Learned estimates of DFT results for possibly hypothetical materials

the Au(001)/MgTiO$_{3}$(10−14) (ilmenite type) interface was studied in ML-r²SCAN+rVV10 with HSE06 band edges, where its n-type barrier height equals 1.67 eV.
Within ML-r²SCAN+rVV10 with HSE06 band edges, the In(101)/MgSiN$_{2}$(010) (β-NaFeO2 type) interface is found to have an n-type barrier height of 2.76 eV.
the Mo(110)/ZrO$_{2}$(111) (baddeleyite structure) interface was studied in ML-r²SCAN+rVV10 with HSE06 band edges, where its n-type barrier height equals 1.21 eV.
Rh(001) on KCl(001) (rock salt structure) was studied in ML-r²SCAN+rVV10 with HSE06 band edges, where its n-type barrier height equals 2.60 eV.
Within ML-r²SCAN+rVV10 with HSE06 band edges, the TiN(001)/BaWO$_{4}$(001) (scheelite type) interface is found to have an n-type barrier height of 1.02 eV.
the CuPd(110)/SiO$_{2}$(110) (rutile structure) interface was studied in ML-r²SCAN+rVV10 with HSE06 band edges, where its n-type barrier height equals 3.72 eV.
the Na(110)/SrHfO$_{3}$(001) (orthorhombic perovskite type) interface was studied in ML-r²SCAN+rVV10 with HSE06 band edges, where its n-type barrier height equals 1.10 eV.
Within ML-r²SCAN+rVV10 with HSE06 band edges, the Tl(0001)/HfSiO$_{4}$(101) (zircon type) interface is found to have an n-type barrier height of 3.34 eV.
Within ML-r²SCAN+rVV10 with HSE06 band edges, the Cu(111)/TiO$_{2}$(110) (rutile structure) interface is found to have an n-type barrier height of 0.49 eV.
the Pb(111)/ThO$_{2}$(110) (fluorite type) interface was studied in ML-r²SCAN+rVV10 with HSE06 band edges, where its n-type barrier height equals 3.09 eV.
Within ML-r²SCAN+rVV10 with HSE06 band edges, Co(0001) on LiF(001) (rock salt structure) is found to have an n-type barrier height of 6.43 eV.
Within ML-r²SCAN+rVV10 with HSE06 band edges, the La(111)/ZrO$_{2}$(−111) (baddeleyite structure) interface is found to have an n-type barrier height of 0.84 eV.